Surrogate-model predictions

Formula  Space group  Case  Functional  Remark  Result
3C-SiC  -  As_Si-V_C complex  surrogate HSE06  -  complex binding energy, As_Si(+1) + v_C(0) + e⁻ → As_Si–v_C(0) 1.71 eV
BN  F-43m  interstitial H with the F interstitial as its nearest neighbour  ML-predicted HSE06  -  Fermi-level-dependent binding energy at the valence band's top 0.13 eV
HfZrO4  Pc  Ga_Hf-O_i pair, an ordered alloy  surrogate HSE06  -  defect-pair binding energy for Ga_Hf(-1) + O_i(-2) → Ga_Hf–O_i(-3) 0.14 eV
wurtzite gallium(III) nitride  -  complex formed by a Sr-for-Ga substitution and vanadium in an interstitial position  ML-predicted HSE  -  association energy for Fermi level in the middle of the gap (energy cost of separating the pair) 1.59 eV
diamond-cubic Ge  -  nearest-neighbour configuration of the La_Ge substitutional defect and N on the Ge sublattice  estimated HSE06  -  neutral-state association energy 2.09 eV
zinc-blende GaP  -  Sc on Ga's site next to a vacancy of Ga  ML-estimated HSE06  -  energy gain upon Sc_Ga(0) + v_Ga(-1) → Sc_Ga–v_Ga(-1) 0.23 eV
baddeleyite (ZrO2)  -  complex formed by Ni at an interstitial site and vanadium at an interstitial site  ML-estimated DFT-HSE06  -  binding energy (positive if they attract) (Fermi level at the conduction band's bottom) 0.49 eV
β-Si3N4  -  1NN complex of the Zr-on-Si substitution with a single Sn atom replacing Si  ML-HSE06  shallow levels aren't counted  transition level below conduction band (0/-2) 1.79 eV